* C8H14ScI4O6 (P21): ML-r2SCAN+rVV10 electron effective mass mn* (density of states) 14.6 m_e
* Rb2Cu3(SeO3)4 (P-1): ML-r2SCAN electron effective mass mn* (density of states) 12.1 m_e
* TlFeH4P4O14 (P-1): ML-r2SCAN+U+rVV10 electron effective mass mn* (density of states) 25.1 m_e
* C4H8N2O (P21/c): ML-r2SCAN+rVV10 electron effective mass mn* (density of states) 4.5 m_e
* Cs24CaPbBr32 (P21): ML-r2SCAN+rVV10 electron effective mass mn* (density of states) 6.6 m_e
* Fr3V4O8(TeO3)2Br (Cm): ML-r2SCAN+U electron effective mass mn* (density of states) 8.9 m_e
* Na3NbO4 (C2/m): ML-r2SCAN electron effective mass mn* (density of states) 4.7 m_e
* NiYF5 (C2/c): ML-r2SCAN+U electron effective mass mn* (density of states) 19.8 m_e
* C10H5OsO3 (P-1): ML-r2SCAN+rVV10 electron effective mass mn* (density of states) 6.7 m_e
* C13H15IO4 (P-1): ML-r2SCAN+rVV10 electron effective mass mn* (density of states) 7.7 m_e
* BaAsS3 (P21/c): ML-r2SCAN+rVV10 electron effective mass mn* (density of states) 3.4 m_e
* MgAlF5 (C2/c): ML-r2SCAN+U electron effective mass mn* (density of states) 0.56 m_e
* Ra2H3I (P-3m1): ML-r2SCAN electron effective mass mn* (density of states) 0.99 m_e
* Mg3Zn2O5 (R-3m): ML-r2SCAN electron effective mass mn* (density of states) 0.34 m_e
* BaBiBO4 (P21/m): ML-r2SCAN electron effective mass mn* (density of states) 1.96 m_e
* NaBe4ReP6 (P31m): ML-r2SCAN electron effective mass mn* (density of states) 1.69 m_e
* BaVTeO6 (P-31c): ML-r2SCAN electron effective mass mn* (density of states) 13.5 m_e
* Sr2MgP2 (Ibam): ML-r2SCAN+rVV10 electron effective mass mn* (density of states) 0.60 m_e
* Ga4Cl9F3 (Cc): ML-r2SCAN electron effective mass mn* (density of states) 0.56 m_e
* Sc2Sn2O7 (I41/a): ML-r2SCAN+U electron effective mass mn* (density of states) 0.45 m_e
* Ra2SrB6O12 (P-3): ML-r2SCAN electron effective mass mn* (density of states) 0.51 m_e
* K3BaLi3NiS14 (P21/c): ML-r2SCAN+rVV10 electron effective mass mn* (density of states) 5.1 m_e
* Ca2CrTa2O8 (P-1): ML-r2SCAN+U electron effective mass mn* (density of states) 7.3 m_e
* Ag2GaPuSe4 (Pmna): ML-r2SCAN+rVV10 electron effective mass mn* (density of states) 6.1 m_e